These calculated values have been blurred a little, so none is exact.

Within approximate r2SCAN+rVV10 with HSE06 band edges, the Schottky barrier to the valence band for a cubic YB12(110)/tetragonal CdZnTe2(100) [zincblende (110)] Schottky contact (remark: this method failed a lab check: a barrier's change between two metals on one substrate) comes to 0.6 eV.
For a system consisting of the ZrB2/GaN(000-1) interface (remark: this method failed its lab check), the approximate r2SCAN with HSE06 band edges Schottky barrier to the valence band is 4.7 eV.
The approximate r2SCAN+rVV10 with HSE06 band edges functional places the Schottky barrier to the valence band for a rhombohedral perovskite LaCuO3(10-14)/cubic SiC2N4(110) Schottky contact (remark: this method failed a lab check: a barrier's change between two metals on one substrate) at about 1.07 eV.
This section concerns TaAl3 on ZnO(000-1) (remark: this method failed its lab check), whose Schottky barrier to the valence band in approximate r2SCAN with HSE06 band edges is about 3.4 eV.
For the Schottky barrier to the valence band for the Pt3In/In2AsP(001) interface (remark: this method failed its lab check), the approximate r2SCAN with HSE06 band edges value is about 0.58 eV.
Applied to the GaN–a-Al0.6Si0.4O1.24N0.31 interface (remark: a learned potential made the glass), approximate r2SCAN with hybrid band edges gives the valence band offset (VBO, barrier for holes from the semiconductor into the insulator) as 0.52 eV.
According to approximate r2SCAN with HSE06 band edges, the Schottky barrier to the valence band for the ZrNi2Ga/diamond(110) interface (remark: this method failed its lab check) equals about 1.01 eV.
If approximate r2SCAN+rVV10 with HSE06 band edges is used for a hexagonal V2AlC(0001)/tetragonal SnO2(101) Schottky contact (remark: this method failed a lab check: a barrier's change between two metals on one substrate), the resulting Schottky barrier to the valence band is 3.54 eV.
Q: What is the approximate r2SCAN+rVV10 with HSE06 band edges Schottky barrier to the valence band for I4/mmm In(101) on I41/amd ScPO4(100) (remark: this method failed a lab check: a barrier's change between two metals on one substrate)? A: about 4.53 eV.
System: a hexagonal PdTe(10-10)/tetragonal BaHfN2(001) Schottky contact (remark: this method failed a lab check: a barrier's change between two metals on one substrate); functional: approximate r2SCAN+rVV10 with HSE06 band edges; Schottky barrier to the valence band: 0.35 eV.
The value we adopt for the approximate r2SCAN with HSE06 band edges Schottky barrier to the valence band of V2AlC on Ga2AsSb(001) (remark: this method failed its lab check) is 0.74 eV.
The approximate r2SCAN with hybrid band edges result for the valence band offset (VBO, barrier for holes from the semiconductor into the insulator) of the GaN–a-Mg0.6Al0.4O0.73N0.31 interface (remark: a learned potential made the glass) is about 0.57 eV.
For the ScIn3/AlAs(110) interface (remark: this method failed its lab check), approximate r2SCAN with HSE06 band edges gives the Schottky barrier to the valence band as about 1.17 eV.
This section concerns R-3m PtCoO2(01-12) on F-43m AlSb(110) (remark: this method failed a lab check: a barrier's change between two metals on one substrate), whose Schottky barrier to the valence band in approximate r2SCAN+rVV10 with HSE06 band edges is about 0.93 eV.
Method: approximate r2SCAN with HSE06 band edges; property: Schottky barrier to the valence band; structure: TaIr3 on GaAs(001) (remark: this method failed its lab check); value: about 0.01 eV.
In the case of a largely disordered Sr gate on a-HfSiO4, with 7 interfacial O atoms per nm² (remark: a learned potential made the glass; doubtful), the Schottky barrier to the valence band from approximate r2SCAN with HSE06 band edges is about 5.16 eV.
